Learned estimates of DFT results (not first-principles results).

When AuGa2Te4 (space group R-3m, #166) is calculated with ML-r²SCAN, the imaginary part of the interband dielectric function at 0.75 eV is 8.6.
When InCrSe2 (space group R-3m, #166) is calculated with ML-r²SCAN, the imaginary part of the interband dielectric function at 0.75 eV is 5.8.
When Ba2SrCaCu2As4 (space group Imm2, #44) is calculated with ML-r²SCAN, the imaginary part of the interband dielectric function at 0.75 eV is 6.5.
When Y2AgP3 (space group Imm2) is calculated with ML-r²SCAN, the imaginary part of the interband dielectric function at 0.75 eV is 8.7.
When ScAuZn3 (space group Cmcm, #63) is calculated with ML-r²SCAN, the imaginary part of the interband dielectric function at 0.75 eV is 59.
We ran ML-r²SCAN on La8In (space group I4/mmm, #139) and found that its imaginary part of the interband dielectric function at 0.75 eV is 83.
When Pd6AlSb (space group P4/mmm, #123) is calculated with ML-r²SCAN, the imaginary part of the interband dielectric function at 0.75 eV is 40.8.
When ScMg2F (space group Cmcm, #63) is calculated with ML-r²SCAN, the imaginary part of the interband dielectric function at 0.75 eV is 33.7.
When Ca5Mg4Ag (space group P4/mmm) is calculated with ML-r²SCAN, the imaginary part of the interband dielectric function at 0.75 eV is 9.6.
We ran ML-r²SCAN on CaScZn2 (space group P4/mmm) and found that its imaginary part of the interband dielectric function at 0.75 eV is 27.8.
When Hf3Zn (space group P4/mmm) is calculated with ML-r²SCAN, the imaginary part of the interband dielectric function at 0.75 eV is 40.4.
We ran ML-r²SCAN on Sr2Mg3Ge (space group Fmmm, #69) and found that its imaginary part of the interband dielectric function at 0.75 eV is 37.7.
We ran ML-r²SCAN on SrTa4 (space group C2/m, #12) and found that its imaginary part of the interband dielectric function at 0.75 eV is 47.2.
We ran ML-r²SCAN on AlTiTaN4 (space group P2/m, #10) and found that its imaginary part of the interband dielectric function at 0.75 eV is 1.26.
We ran ML-r2SCAN+rVV10 on Ba3Ag2Sb4 (space group C2/m, #12) and found that its imaginary part of the interband dielectric function at 0.75 eV is 16.5.
We ran ML-r²SCAN on Rh2Pt4Sb (space group C2/m, #12) and found that its imaginary part of the interband dielectric function at 0.75 eV is 95.
We ran ML-r²SCAN on BaCa2AlO (space group P4/mmm, #123) and found that its imaginary part of the interband dielectric function at 0.75 eV is 7.5.
We ran ML-r²SCAN on Sr2Cu3Al4Si (space group P-4m2, #115) and found that its imaginary part of the interband dielectric function at 0.75 eV is 44.3.
When BaCa2Al6Si3Sn3 (space group P-3m1) is calculated with ML-r²SCAN, the imaginary part of the interband dielectric function at 0.75 eV is 3.00.
When Sm3Fe2Ge3 (space group Cmcm, #63) is calculated with ML-r²SCAN, the imaginary part of the interband dielectric function at 0.75 eV is 30.2.
We ran ML-r²SCAN on MnNbRu2 (space group Fm-3m, #225) and found that its imaginary part of the interband dielectric function at 0.75 eV is 39.9.
We ran ML-r²SCAN on Cr6PtGa (space group Pm-3, #200) and found that its imaginary part of the interband dielectric function at 0.75 eV is 41.7.
We ran ML-r²SCAN on CaY5Sb2 (space group P-421m, #113) and found that its imaginary part of the interband dielectric function at 0.75 eV is 34.0.
When Mg2Co3Cu2Si4Ni7 (space group P63mc) is calculated with ML-r²SCAN, the imaginary part of the interband dielectric function at 0.75 eV is 57.